Estimated by a model fitted to DFT

At the ML-predicted r2SCAN+rVV10 level, CsCl-type TmTl(111) covered by fcc copper(100) shows an interfacial work of separation of 2.4 J/m^2.
According to ML-predicted r2SCAN+rVV10, Im-3m Ta(110) on P-3m1 CaZn2P2(10-11) (remark: this method failed a lab check: work of separation) has an interfacial work of separation of 2.12 J/m^2.
At the ML-predicted r2SCAN+rVV10 level, orthorhombic nickel germanide (101) covered by tantalum nitride (11-20) (P-6m2) shows an interfacial work of separation of 3.07 J/m^2.
At the ML-predicted r2SCAN+rVV10 level, β-Ba2TiO4(10-1) covered by C15 HfMo2(110) (remark: this method failed a lab check: work of separation) shows an interfacial work of separation of 2.04 J/m^2.
According to ML-predicted r2SCAN+rVV10, Cmce KO(010) on Pnma YF3(010) has an interfacial work of separation of 0.32 J/m^2.
At the ML-predicted r2SCAN+rVV10 level, the interface between lead(001) and B-terminated dimolybdenum boride (001) (remark: this method has passed no lab check, and failed one on pairs that react) shows an interfacial work of separation of 1.6 J/m^2.
According to ML-predicted r2SCAN+rVV10, orthorhombic tantalum(V) nitride (001) covered by orthorhombic dimolybdenum carbide (010) (remark: this method failed a lab check: work of separation) has an interfacial work of separation of 3.21 J/m^2.
At the ML-predicted r2SCAN+rVV10 level, tetragonal zinc germanium arsenide (110) covered by orthorhombic calcium zirconate (001) shows an interfacial work of separation of 1.12 J/m^2.